Estimates for ideal, clean interfaces

When a film of Nb₃Pt(100) [Pm3̄n] on Cr₅B₃(001) [I4/mcm] is calculated with ML-estimated r²SCAN+rVV10, the interfacial work of separation is 5.85 J/m2. We ran ML-estimated r²SCAN+rVV10 on P-6m2 WC(10-10) on P63/mmc Cd(0001) and found that its interfacial work of separation is 1.38 J/m2. When a film of MoSi₂(101) [I4/mmm] on NbP(001) [I4₁md] is calculated with ML-estimated r²SCAN+rVV10, the interfacial work of separation is 4.11 J/m2. We ran ML-estimated r²SCAN+rVV10 on a film of Ti₂N(210) [P4₂/mnm] on NaAlF₄(010) [Cmcm] (remark: this method failed a lab check: work of separation) and found that its interfacial work of separation is 0.32 J/m2. When a film of ScTe(101̄0) [P6₃/mmc] on YGe(001) [Cmcm] is calculated with ML-estimated r²SCAN+rVV10, the interfacial work of separation is 0.71 J/m2. We ran ML-estimated r²SCAN+rVV10 on a film of CoSn(0001) [P6/mmm] on Al(100) [Fm3̄m] and found that its interfacial work of separation is 3.57 J/m2. When a film of Pd(110) [Fm3̄m] on Nb₃S₄(101̄0) [P6₃/m] is calculated with ML-estimated r²SCAN+rVV10, the interfacial work of separation is 2.34 J/m2. We ran ML-estimated r²SCAN+rVV10 on a film of Re(0001) [P6₃/mmc] on W₂C(010) [Pbcn] and found that its interfacial work of separation is 5.4 J/m2. We ran ML-estimated r²SCAN+rVV10 on a film of SrMg(111) [Pm3̄m] on LuIr₂(111) [Fd3̄m] and found that its interfacial work of separation is 2.76 J/m2. We ran ML-estimated r²SCAN+rVV10 on a film of Cr₃C₂(001) [Pnma] on ZnAs₂(100) [P2₁/c] (remark: this method failed a lab check: work of separation) and found that its interfacial work of separation is 2.13 J/m2. We ran ML-estimated r²SCAN+rVV10 on a film of BiScO₃(010) [Cc] on NdScO₃(001) [Pnma] and found that its interfacial work of separation is 2.67 J/m2. We ran ML-estimated r²SCAN+rVV10 on a film of La(110) [Fm3̄m] on Ti₂GaC(101̄0) [P6₃/mmc] and found that its interfacial work of separation is 2.11 J/m2.